Machine-learning estimates, not calculations

* ordered crystalline indium gallium zinc oxide, interstitial S diffusion, -2 charge state: ML-predicted HSE06 migration barrier 1.14 eV
* rock salt magnesium monoxide, complex formed by Zn replacing Mg and Ba replacing Mg (ZnMg–BaMg): estimated HSE06 association energy (positive if bound) for Ba$_{Mg}^{0}$ + Zn$_{Mg}^{0}$ ⇌ (Ba$_{Mg}$-Zn$_{Mg}$)$^{0}$ 0.29 eV